Machine-learning estimates for known or invented materials (not simulated directly)

[ML-r²SCAN] Y₄InS₆ (Cmcm): K0 = 67 GPa
[ML-r²SCAN] Ca₄Bi₃ (I4̄3d): K0 = 36.1 GPa
[ML-r²SCAN] Hf4Fe5Al (P4/mmm): Drude plasma frequency = 2.88 eV
[ML-r²SCAN] CaMnO₂ (I4₁/amd), (100) slab: ionization potential = 3.16 eV